| Crystal | Space group | Functional | Log moment slope with log volume |
|---|---|---|---|
| Au3Co(CN)6 | P21/c | ML-r²SCAN | 0.12 |
| Nb₁₉CuAsO₃₄ | P3̄1c, #163 | ML-r²SCAN | 0.72 |
| PdV₂Te₂O₁₀ | P1̄, #2 | ML-r²SCAN | 0.14 |
| RaMgCuO₃ | C2/m, #12 | ML-r²SCAN | 0.12 |
| MoNi₄Pt | F4̄3m, #216 | ML-r²SCAN | 5.10 |
| Y₂Ni₃PtTa₄ | P4̄m2, #115 | ML-r²SCAN | 4.35 |
| VC10O6N3H8 | C2 | ML-r²SCAN+U | 0.04 |
| Mn₃AsC | Pm3̄m, #221 | ML-r²SCAN | 0.96 |